compound; space group; case; functional; formation energy E_f [eV]
Zr3GeC2; P63/mmc, #194; neutral V_{Ge} center, Ge-rich limit; ML-DFT-r2SCAN; 2.04
Zn2Ir3Ga; R-3m, #166; neutral V_{Ir} center, Ir-rich limit; ML-DFT-r2SCAN; 0.62
NiTi4V7O28; R3, #146; neutral v_{O} center, O-rich limit; ML-DFT-r2SCAN; 0.28
NaKO; I4/mmm, #139; neutral V_{O} center, O-rich limit; ML-DFT-r2SCAN; 5.10
CaMo2Ni9; R-3m, #166; neutral V_{Mo} center, Mo-rich limit; ML-DFT-r2SCAN; 1.36
Li2NiTi4O4(PO4)4; P1, #1; neutral V_{O} center, O-rich limit; ML-r2SCAN+U; 4.63
ScNbO4 (scandium orthoniobate); C2/c, #15; neutral V_{O} center, O-rich limit; ML-DFT-r2SCAN; 5.87
Ba5Gd8Zn4O21; P212121, #19; neutral V_{O} center, O-rich limit; ML-DFT-r2SCAN; 5.10
Na2CdSiTeS3; Cm; neutral Te vacancy, Te-rich; ML-DFT-HSE06; 1.99
Y6Ge3TeS2; C2/m, #12; neutral V_{Ge} center, Ge-rich limit; ML-DFT-r2SCAN; 2.13
ZrTiCSb; P-3m1, #164; neutral V_{Sb} center, Sb-rich limit; ML-DFT-r2SCAN; 0.96
Zn4WN4Te; I-4, #82; neutral V_{N} center, N-rich limit; ML-DFT-PBEsol; 2.61
Y3Al5O12 (yttrium aluminium garnet); Ia-3d, #230; neutral V_{Y} center, Y-rich limit; ML-DFT-r2SCAN; 15.28
Ac2SiNi3Te6; Cmm2, #35; neutral V_{Te} center, Te-rich limit; ML-DFT-r2SCAN; 2.18
BaSn(PO4)2; P-1, #2; neutral V_{O} center, O-rich limit; ML-r2SCAN+rVV10; 4.25
lithiotantite (LiTa3O8); -; neutral V_{Ta} center, Ta-rich limit; ML-DFT-r2SCAN; 15.08
Gd2Zr2As2P2O15; R3c, #161; neutral V_{O} center, O-rich limit; ML-DFT-r2SCAN; 4.31
CaCd3; Pnma, #62; neutral V_{Cd} center, Cd-rich limit; ML-DFT-r2SCAN; 0.77
CuMg2MoO6; P21/c, #14; neutral V_{Mo} center, Mo-rich limit; ML-DFT-r2SCAN; 12.39
Be2Al3BO8; P21/m; neutral O vacancy, O-rich; ML-DFT-r2SCAN; 7.35
Al2Ni2Ge2N; C2/m; neutral N vacancy, N-rich; ML-DFT-r2SCAN; 1.75
FeNb4As8; P63/mmc, #194; neutral V_{As} center, As-rich limit; ML-r2SCAN+rVV10; 1.55
Hf2TiC3; Cmcm, #63; neutral V_{C} center, C-rich limit; ML-DFT-r2SCAN; 0.85
Ra2TiS4; P21/m, #11; neutral V_{S} center, S-rich limit; ML-r2SCAN+rVV10; 4.27
Mn2RuTaO6; P21/c, #14; neutral V_{O} center, O-rich limit; ML-DFT-r2SCAN; 4.52
PdCu2Be6; R-3m; neutral Be vacancy, Be-rich; ML-DFT-r2SCAN; 1.08
orthorhombic dirubidium molybdate; Pnma, #62; neutral V_{O} center, O-rich limit; ML-DFT-r2SCAN; 4.96
ScNbN2; Pmn21, #31; neutral V_{Nb} center, Nb-rich limit; ML-DFT-r2SCAN; 3.41
Mg2P2O7 (dimagnesium diphosphate); C2/m, #12; neutral V_{O} center, O-rich limit; ML-DFT-r2SCAN; 4.58
LaMgSiPS6; R3, #146; neutral V_{S} center, S-rich limit; ML-DFT-r2SCAN; 1.87
Li2SbBr5; C2; neutral Br vacancy, Br-rich; ML-r2SCAN+rVV10; 2.01
YRhIn4Ga; P4/mmm, #123; neutral V_{Rh} center, Rh-rich limit; ML-DFT-r2SCAN; 2.04